Approximate values: calculated results with some random noise added.

Based on approximate r²SCAN, the E_seg,min for Ta in W at 650 K is estimated at 0.04 eV.
If you need the energy of vacancy formation for vacancy-mediated Mg diffusion on the Cu sublattice in Cu, approximate r²SCAN gives about 1.31 eV.
Property: hole Schottky barrier; system: Fe on amorphous ZrO2 (remark: a learned potential made the glass; doubtful); approximate r2SCAN with HSE06 band edges value: 3.5 eV.
For the Cu Σ11(113) grain boundary with O at interstitial site 1, the ΔE_seg per defect at the approximate LDA (Quantum ESPRESSO, on a learned potential's structure) level of theory is -0.9 eV.
